Machine-learning estimates, not calculations

{"formula": "Bi2Te3(0001) covered by Ti3SiC2(0001)", "xc": "ML-r2SCAN+rVV10", "remark": "this method failed a lab check: work of separation", "work of separation W_sep [J m-2]": 2.56}
{"formula": "Pd(100) covered by Nb3Au(100)", "xc": "ML-r2SCAN+rVV10", "work of separation W_sep [J m-2]": 4.86}
{"formula": "MgTa2O6(100) covered by Mo(100)", "xc": "ML-r2SCAN+rVV10", "remark": "this method failed a lab check: work of separation", "work of separation W_sep [J m-2]": 2.04}
{"formula": "RbLaS2(10-11) covered by W5Si3(110)", "xc": "ML-r2SCAN+rVV10", "remark": "this method failed a lab check: work of separation", "work of separation W_sep [J m-2]": 0.89}
{"formula": "Al(111) on Al-ended Ti2AlC(0001) (211 MAX structure)", "xc": "ML-r2SCAN+rVV10", "remark": "this method has passed no lab check, and failed one on pairs that react", "work of separation W_sep [J m-2]": 2.07}
{"formula": "Si3Ge(110) [diamond structure (100)] covered by LiH(100)", "xc": "ML-r2SCAN+rVV10", "work of separation W_sep [J m-2]": 0.82}
{"formula": "Sc(0001)/WB(112) stack", "xc": "ML-r2SCAN+rVV10", "remark": "this method has passed no lab check, and failed one on pairs that react", "work of separation W_sep [J m-2]": 4.08}
{"formula": "I4/mcm Cr5B3(001) on Fm-3m Cs2PbCl6(100)", "xc": "ML-r2SCAN+rVV10", "remark": "this method failed a lab check: work of separation", "work of separation W_sep [J m-2]": 0.82}
{"formula": "Pnma SrNbO3(010) on P-6m2 WN(10-12)", "xc": "ML-r2SCAN+rVV10", "work of separation W_sep [J m-2]": 3.6}
{"formula": "I4/mcm TiSb2(101) on Pnma LaRhO3(100)", "xc": "ML-r2SCAN+rVV10", "remark": "this method failed a lab check: work of separation", "work of separation W_sep [J m-2]": 2.39}
{"formula": "TiN(001) on BaWO4(101) (scheelite structure)", "xc": "ML-r2SCAN+rVV10", "remark": "this method failed a lab check: a work of adhesion's change between two substrates", "work of separation W_sep [J m-2]": 0.66}
{"formula": "Fm-3m InTe(111) on C2/m NbTe2(20-1)", "xc": "ML-r2SCAN+rVV10", "work of separation W_sep [J m-2]": 0.5}
{"formula": "RbTbSe2(10-14) covered by Zn3Mo2O9(001)", "xc": "ML-r2SCAN+rVV10", "work of separation W_sep [J m-2]": 0.63}
{"formula": "CdGeAs2(110) covered by Ti5Se4(110)", "xc": "ML-r2SCAN+rVV10", "remark": "this method failed a lab check: work of separation", "work of separation W_sep [J m-2]": 0.99}
{"formula": "AuSn4(001) covered by TiRu(110)", "xc": "ML-r2SCAN+rVV10", "work of separation W_sep [J m-2]": 2.84}
{"formula": "ThSe(100) covered by WTe2(001)", "xc": "ML-r2SCAN+rVV10", "work of separation W_sep [J m-2]": 0.71}